Machine-learning estimates, not calculations

compound; space group; system; method; remark; result
wurtzite AlN; P63mc; Be on Al's site next to Fe on Al's site; estimated DFT-HSE06; shallow levels aren't counted; transition level ε(+1/0) measured from the VBM 0.27 eV
monoclinic zirconium oxide; -; W on the Zr site complexed with C on the O site; estimated DFT-HSE06; shallow levels aren't counted; transition level ε(0/−1) measured from the VBM 4 eV
β-silicon nitride; -; Li in an interstitial position complexed with Mn on the Si site; surrogate DFT-HSE06; shallow levels aren't counted; transition level ε(0/−1) measured from the VBM 2.56 eV
monoclinic HfO2; P21/c; Li on Hf's site next to Ta on Hf's site; ML-predicted DFT-HSE06; shallow levels aren't counted; transition level ε(−2/−3) measured from the VBM 5.27 eV
alpha-Al2O3; R-3c; Be on Al's site next to La on Al's site; surrogate DFT-HSE06; shallow levels aren't counted; transition level ε(0/−1) measured from the VBM 1.74 eV
ordered Hf₀.₅Zr₀.₅O₂; Pc, No. 7; Mg on the Zr site complexed with a Hf-on-Zr antisite, an ordered alloy; ML-predicted DFT-HSE06; shallow levels aren't counted; transition level ε(+1/0) measured from the VBM 0.76 eV
monoclinic gallia; -; N in an interstitial position complexed with Zn on the Ga site; ML-predicted DFT-HSE06; shallow levels aren't counted; transition level ε(−1/−2) measured from the VBM 3.38 eV